Neural-network predictions for materials that may not exist

CuZr3Se6 (space group C2/m), (10-1) surface; ML-r²SCAN+rVV10; vacuum work function: 4.66 eV
Al4Cd4Ge4Sb9As3 (space group Cc), (100) surface; ML-r²SCAN+rVV10; surface energy γ: 0.67 J/m2
Sc₂In₄Te₉ (space group P1); ML-DFT-r2SCAN; isotropic average of the lattice thermal conductivity tensor at 300 K without isotopic disorder (phonon Boltzmann equation, r2SCAN meta-GGA): 1.09 W m-1 K-1
RbY₃H₄F₆ (space group Fm3̄m); ML-DFT-HSE06; predicted band gap: 4.62 eV
Cu₈GeSi₃O₁₆ (space group P4̄m2); ML-r²SCAN+U+rVV10; predicted band gap: 1.94 eV
SrMnO₂ (space group P6₃mc); ML-DFT-r2SCAN; high-frequency dielectric constant: 3.93
Ba₇W₅O₂₁ (space group Pnma); ML-DFT-r2SCAN; modulus of elasticity in shear: 50 GPa
Sc₃MgAg₂ (space group P4/mmm); ML-DFT-HSE06; predicted band gap: 0.00 eV
TaGe (space group Immm); ML-DFT-r2SCAN; formation energy: -0.25 eV/atom
Ca₄PbBi₃ (space group Imm2); ML-DFT-r2SCAN; bulk modulus B_0: 35.8 GPa
R-3c InF3(0001) on Cmc21 Bi2GeO5(110); ML-r²SCAN+rVV10 with HSE06 band edges; valence band offset E_v(InF₃) − E_v(Bi₂GeO₅): -3.39 eV
KAl₂O₂N (space group Cmc2₁); ML-r²SCAN+rVV10; predicted band gap: 4.02 eV
Pd(001)/scheelite-type CaWO₄(112); ML-r²SCAN+rVV10 (remark: this method failed a lab check); separation work: 0.80 J/m2
La₃S₄ contact to Cd₂SeTe(001); ML-DFT-r2SCAN; interfacial energy: -0.06 J/m2
AgInTeS (space group Cc), Si_S center, in the growth that favours it most; ML-r²SCAN+rVV10 with HSE06 band edges (remark: further charges may be stable); defect formation enthalpy with the Fermi energy at midgap: 3.01 eV
MgSiS (space group P3m1); ML-r²SCAN and r²SCAN+rVV10; high-frequency dielectric constant: 6.65
Cu₂NiAl (space group P4mm); ML-DFT-r2SCAN; plasma frequency ω_p: 6.91 eV
amorphous Ti60Al25Ge15 oxide; ML-r²SCAN+rVV10 (remark: a learned potential made the glass); ΔE_form: -3.03 eV/atom
Bi₂P₄O₁₃ (space group C2/c), Hᵢ center, in the growth that favours it most; ML-r²SCAN with HSE06 band edges (remark: further charges may be stable); defect formation enthalpy with the Fermi energy at midgap: 0.93 eV
VCrPt14 (space group P4/mmm); ML-DFT-r2SCAN; plasma frequency ω_p: 4.68 eV
omega-Hf, dilute Cu dopant; ML-DFT-r2SCAN; enthalpy of solution from the pure element: 0.66 eV
Lu₂CuAl (212) (space group P4/mmm); ML-DFT-PBEsol; vacuum work function: 3.44 eV
Ac₂TiO₅ (space group P4/mmm); ML-r²SCANh (remark: without LO-TO splitting); top zone-centre optical mode: 775 cm⁻¹
TaAl₃ contact to AlGaN₂(0001̄); ML-r²SCAN with HSE06 band edges (remark: this method failed a lab check); Schottky barrier height for electrons: 0.91 eV